Ni6InBi (space group R-3m, No. 166) by ML-r2SCAN => interband imaginary permittivity ε″ at 1.25 eV 37.4
C9H11I3N2O3 (space group P-1, No. 2) by ML-r2SCAN+SOC => spin-splitting strength α in the conduction band 0.0000 eV Å